Machine-learning estimates for known or invented materials (not first-principles results)

With ML-r2SCAN+rVV10 with HSE06 band edges, we obtain for ML PbI₂ supported on Ag (100) (remark: this method failed a lab check) an electron barrier of -0.25 eV.
With ML-r2SCAN+rVV10 with HSE06 band edges, we obtain for ML BiOBr supported on Al (110) (remark: this method failed a lab check) an electron barrier of -0.51 eV.
Calculations on ML Bi₂Se₃ supported on MoSi₂ (110) with ML-r2SCAN+rVV10 with HSE06 band edges (remark: this method failed a lab check) yield an electron barrier of -0.78 eV.
Calculations on monolayer MoSi2N4 on Ga(010) with ML-r2SCAN+rVV10 with HSE06 band edges (remark: this method failed a lab check) yield an electron barrier of 0.79 eV.
With ML-r2SCAN+rVV10 with HSE06 band edges, we obtain for ML MoTe₂ supported on ZrN (100) (remark: this method failed a lab check) an electron barrier of 0.40 eV.
Calculations on monolayer WSi2N4 on NiTe2 with ML-r2SCAN+rVV10 with HSE06 band edges (remark: this method failed a lab check) yield an electron barrier of 1.59 eV.
With ML-r2SCAN+rVV10 with HSE06 band edges, we obtain for monolayer WSe2 on Pt(100) (remark: this method failed a lab check) an electron barrier of 1.10 eV.
Calculations on monolayer HfS2 on PdBi2 with ML-r2SCAN+rVV10 with HSE06 band edges (remark: this method failed a lab check) yield an electron barrier of 0.24 eV.
Calculations on ML MoSe₂ supported on Pb (111) with ML-r2SCAN+rVV10 with HSE06 band edges (remark: this method failed a lab check) yield an electron barrier of 0.48 eV.
Calculations on ML PtSe₂ supported on Zr (0001) with ML-r2SCAN+rVV10 with HSE06 band edges (remark: this method failed a lab check) yield an electron barrier of 1.33 eV.
Calculations on ML ZrSe₂ supported on VN (100) with ML-r2SCAN+rVV10 with HSE06 band edges (remark: this method failed a lab check) yield an electron barrier of 0.24 eV.
Calculations on monolayer SnO on Pt(111) with ML-r2SCAN+rVV10 with HSE06 band edges (remark: this method failed a lab check) yield an electron barrier of 1.79 eV.